Surrogate-model predictions

{"formula": "LaGa₂ (0001) (P6/mmm)/Nb₃Ge (100) (Pm3̄n) stack", "xc": "ML-r2SCAN+rVV10", "ideal work of separation [J/m2]": 3.3}
{"formula": "Al (111) (Fm3̄m)/RbDyS₂ (101̄4) (R3̄m) stack", "xc": "ML-r2SCAN+rVV10", "remark": "this method failed a lab check: work of separation", "ideal work of separation [J/m2]": 0.8}
{"formula": "Ta₂Si (211) (I4/mcm)/Nb (110) (Im3̄m) stack", "xc": "ML-r2SCAN+rVV10", "ideal work of separation [J/m2]": 4.4}
{"formula": "Pnnm NiSb2(101) on Pbam Y4C5(010)", "xc": "ML-r2SCAN+rVV10", "ideal work of separation [J/m2]": 1.9}
{"formula": "ThRh₃ (100) (Pm3̄m)/LuIr₂ (100) (Fd3̄m) stack", "xc": "ML-r2SCAN+rVV10", "ideal work of separation [J/m2]": 4.5}
{"formula": "Ba₂NF (101̄4) (R3̄m)/NaCl (110) (Fm3̄m) stack", "xc": "ML-r2SCAN+rVV10", "ideal work of separation [J/m2]": 0.5}
{"formula": "NbC (100) (Fm3̄m)/ScAlN₂ (010) (Pmc2₁) [wurtzite (10-10)] stack", "xc": "ML-r2SCAN+rVV10", "remark": "this method failed a lab check: work of separation", "ideal work of separation [J/m2]": 1.8}
{"formula": "P-6m2 WN(10-10) on Pm-3m TiTc(100)", "xc": "ML-r2SCAN+rVV10", "ideal work of separation [J/m2]": 3.3}
{"formula": "P63/mmc Ti(10-10) on P4/mmm SrNb4O6(001)", "xc": "ML-r2SCAN+rVV10", "ideal work of separation [J/m2]": 2.6}
{"formula": "Na₃AgO₂ (110) (Ibam)/CsF (100) (Fm3̄m) stack", "xc": "ML-r2SCAN+rVV10", "ideal work of separation [J/m2]": 0.5}
{"formula": "LiZn (100) (Fd3̄m)/HfIr₃ (100) (Pm3̄m) stack", "xc": "ML-r2SCAN+rVV10", "ideal work of separation [J/m2]": 3.9}
{"formula": "Fd-3m YPt2(100) on Pm-3m AuZn(110)", "xc": "ML-r2SCAN+rVV10", "ideal work of separation [J/m2]": 2.9}